Surrogate-model predictions for materials that may not exist (not simulated directly)

Ta2AlC/SiGe(110) by ML-r2SCAN with HSE06 band edges (remark: this method failed a lab check) → electron barrier 0.5 eV
TaS2/SiGe(110) by ML-r2SCAN → interface energy 0.6 J/m²
scandium gallium nitride ScGa35N36 (space group P3m1), scandium–gallium anti-site defect pair, charge: 0 by ML-r2SCAN → energy to exchange two nearby atoms 0.4 eV
Lu4MgAl6O16 (space group C2/m), (171) surface by ML-r2SCAN → surface energy 1.4 J/m²